Machine-learning estimates, not calculations

Calculations on P63/mmc Ti2GaN(0001) on Immm LiC(101) with ML-predicted r²SCAN+rVV10 (remark: this method failed a lab check: work of separation) yield a work of separation of 3.15 J/m².

With ML-predicted r²SCAN+rVV10, we obtain for CoSi₂(111) with a TiGe₂(010) overlayer a work of separation of 2.21 J/m².

With ML-predicted r²SCAN+rVV10, we obtain for Zr₂Si(001) with a Sc₂C(101̄0) overlayer a work of separation of 2.4 J/m².

With ML-predicted r²SCAN+rVV10, we obtain for TiB(101) with a Ni₂B(101) overlayer a work of separation of 4.52 J/m².

Calculations on Pd₁₃Te₃(111) with a Be(0001) overlayer with ML-predicted r²SCAN+rVV10 yield a work of separation of 3.49 J/m².

With ML-predicted r²SCAN+rVV10, we obtain for BiFeO₃(112̄0) with a Sm₂O₂Te(103) overlayer a work of separation of 1.41 J/m².

Calculations on CuNbO₃(021) with a LaRh₂(111) overlayer with ML-predicted r²SCAN+rVV10 (remark: this method failed a lab check: work of separation) yield a work of separation of 2.03 J/m².

With ML-predicted r²SCAN+rVV10, we obtain for AlAs(110) with a Pd₃Sn(110) overlayer (remark: this method failed a lab check: work of separation) a work of separation of 2.05 J/m².

With ML-predicted r²SCAN+rVV10, we obtain for FeNi₃(100) with a ZrC(100) overlayer a work of separation of 3.18 J/m².

Calculations on FePd(001) with a Ti₈C₅(011̄5) overlayer with ML-predicted r²SCAN+rVV10 yield a work of separation of 4.53 J/m².

With ML-predicted r²SCAN+rVV10, we obtain for LuNbO₄(110) with a MoB₂(101̄4) overlayer (remark: this method failed a lab check: work of separation) a work of separation of 1.02 J/m².

Calculations on hexagonal CuAlO₂(112̄0) with a Zr₃O(0001) overlayer with ML-predicted r²SCAN+rVV10 (remark: this method failed a lab check: work of separation) yield a work of separation of 2.27 J/m².